Learned estimates of DFT results (not first-principles results).

Task: estimate the ML-DFT-r2SCAN result for Pd in Ti at 850 K.
Answer: segregation free energy at grain boundaries (ΔF_seg) -0.32 eV

Task: estimate the ML-r2SCAN, quasi-harmonic to first order result for ScCoSiTe8Rh5 (No. 160).
Answer: mean linear thermal expansion coefficient at room temperature from r2SCAN 8.9 ppm/°C

Task: estimate the ML-r2SCAN+rVV10 with HSE06 band edges result for the Pb (001)/fluorite-structured CaF2 (111) interface.
Answer: Schottky barrier height for electrons 3.69 eV

Q: What does ML-DFT-r2SCAN give for a Cs2AgYBr6(114) slab (No. 87)?
A: The specific surface energy is 0.19 J/m².

Q: What does ML-DFT-r2SCAN give for Ta in the Al matrix (T = 550 K)?
A: The segregation free energy at grain boundaries (ΔF_seg) is -0.32 eV.

Task: estimate the ML-r2SCAN+rVV10 result for an In3Te2S2(010) slab (No. 12).
Answer: work function Φ 4.50 eV

Q: What does ML-r2SCAN+rVV10 with HSE06 band edges give for the Rh (001)/lithium niobate-structured LiNbO3 (11−20) interface?
A: The Schottky barrier height for electrons is 1.40 eV.

Q: What does ML-r2SCAN with HSE06 band edges give for the FeCo2Ga/N-terminated diamond (111) interface (remark: this method failed a lab check)?
A: The Schottky barrier height for electrons is 1.07 eV.